Surrogate-model predictions for materials that may not exist:

Within an ML model of the study of adsorption in HSE06+D4 (starting from r2SCAN's structures), the (114) surface of Ag2Pd5Sb (I4/mmm) is found to have a HSE06+D4 adsorption energy of hydrogen of -0.7 eV.

The (100) surface of PrRu4V8 (I4/mmm) was studied in ML-r2SCAN meta-GGA, where its ΔE_S* (r2SCAN) equals -3.7 eV.

Within an ML model of the study of adsorption in HSE06 (starting from r2SCAN's structures), the (10-10) surface of In3Rh2Sc3 (P-62m) is found to have an adsorption energy E_ads of O at the HSE06 level of -2.0 eV.

The (001) surface of FeNNi2Pd (P4/mmm) was studied in ML-r2SCAN meta-GGA, where its E_ads of CO (r2SCAN) equals -1.7 eV.

The (310) surface of Y6As2S (C2/m) was studied in ML-r2SCAN meta-GGA, where its ΔE_H* (r2SCAN) equals -1.3 eV.

The (20-1) surface of Cu5Te8 (C2/m) was studied in ML-r2SCAN meta-GGA, where its ΔE_O* (r2SCAN) equals 1.5 eV.

Within ML-r2SCAN meta-GGA, the (110) surface of Ge2Zn (I4/mmm) is found to have a ΔE_F* (r2SCAN) of -0.6 eV.

The (110) surface of Co5Pd3 (Pmmm) was studied in ML-RPBE, where its RPBE-calculated hydrogen adsorption energy ΔE_H* equals -0.3 eV.

The (101) surface of Ga3Pt4Sc2 (Cmce) was studied in ML-RPBE, where its RPBE-calculated hydrogen adsorption energy ΔE_H* equals -0.3 eV.

Within ML-RPBE, the (100) surface of SrN8Al4 (I4/mmm) is found to have an adsorption energy of CH3 calculated with the RPBE functional of 0.6 eV.

Within ML-r2SCAN meta-GGA, the (10-14) surface of AlSi (R-3m) is found to have a ΔE_S* (r2SCAN) of -1.6 eV.

The (111) surface of MoCl20Zn2B6 (F-43m) was studied in ML-RPBE, where its RPBE-calculated hydrogen adsorption energy ΔE_H* equals 0.3 eV.

Within ML-RPBE, the (101) surface of AgCu6Pt (P4/mmm) is found to have an adsorption energy of OH calculated with the RPBE functional of 0.2 eV.

Within an ML model of the study of adsorption in HSE06+D4 (starting from r2SCAN's structures), the (110) surface of Mg3O4Sr (Pm-3m) is found to have a HSE06+D4 adsorption energy of fluorine of 0.2 eV.

Within ML-r2SCAN meta-GGA, the (0001) surface of Ni3Ir2Zn4GeAs (P3m1) is found to have an E_ads of CO (r2SCAN) of -1.4 eV.

Within an ML model of the study of adsorption in HSE06+D4 (starting from r2SCAN's structures), the (01-11) surface of La4N4Ti3 (P-3m1) is found to have a HSE06+D4 adsorption energy of chlorine of -3.4 eV.